Surrogate-model predictions

{"formula": "Ru", "sg": "P63/mmc", "case": "Sb migration by the vacancy mechanism, hcp, on Ru's site, paired with a vacancy of Ru", "xc": "ML-estimated DFT-r2SCAN", "migration barrier [eV]": 2.43}
{"formula": "Al2O3", "sg": "R-3c", "case": "W_i migration, corundum, +6 charge state", "xc": "estimated DFT-r2SCAN", "migration barrier [eV]": 4.93}
{"formula": "SiC", "sg": "F-43m", "case": "Co_i migration, 3C, +2 charge state", "xc": "ML-estimated DFT-r2SCAN", "migration barrier [eV]": 2.49}
{"formula": "ZnO", "sg": "P6_3mc", "case": "Fe_i migration, wurtzite, neutral", "xc": "estimated DFT-r2SCAN", "migration barrier [eV]": 0.71}
{"formula": "Y2O3", "sg": "Ia-3", "case": "N_i migration, bixbyite, -1 charge state", "xc": "ML-DFT-r2SCAN", "migration barrier [eV]": 1.6}
{"formula": "BeO", "sg": "P6_3mc", "case": "S_i migration, wurtzite, -2 charge state", "xc": "estimated DFT-r2SCAN", "migration barrier [eV]": 2.35}
{"formula": "AlAs", "sg": "F-43m", "case": "W_i migration, zinc-blende, +3 charge state", "xc": "ML-DFT-HSE06", "migration barrier [eV]": 1.9}
{"formula": "AlN", "sg": "P6_3mc", "case": "migration of the P_Al–V_Al pair, wurtzite, -1 charge state", "xc": "ML-predicted DFT-r2SCAN", "migration barrier [eV]": 3.6}
{"formula": "WSe2", "sg": "P6_3/mmc", "case": "Ni_i migration, bulk 2H, +2 charge state", "xc": "surrogate DFT-r2SCAN", "migration barrier [eV]": 1.17}
{"formula": "SnO", "sg": "P4/nmm", "case": "Fe migration by the interstitial mechanism, tetragonal, charge +1", "xc": "ML-predicted DFT-r2SCAN", "migration barrier [eV]": 0.48}
{"formula": "InP", "sg": "F-43m", "case": "Sc_i migration, zinc-blende, +1 charge state", "xc": "ML-estimated DFT-r2SCAN", "migration barrier [eV]": 1.2}
{"formula": "GaAs", "sg": "F-43m", "case": "Ba_i migration, zinc-blende, +2 charge state", "xc": "ML-predicted DFT-r2SCAN", "migration barrier [eV]": 1.3}
{"formula": "NiSi", "sg": "Pnma", "case": "migration of the Te_Ni–V_Ni pair, orthorhombic", "xc": "estimated DFT-r2SCAN", "migration barrier [eV]": 2.43}
{"formula": "Ge", "sg": "Fd-3m", "case": "vanadium migration by the interstitial mechanism, diamond-cubic, charge 0", "xc": "estimated DFT-r2SCAN", "migration barrier [eV]": 0.84}
{"formula": "Si", "sg": "Fd-3m", "case": "Mn_i migration, diamond-cubic, +2 charge state", "xc": "surrogate DFT-r2SCAN", "migration barrier [eV]": 0.8}
{"formula": "SiO2", "sg": "P3_221", "case": "H_i migration, α-quartz, +1 charge state", "xc": "ML-DFT-r2SCAN", "migration barrier [eV]": 0.49}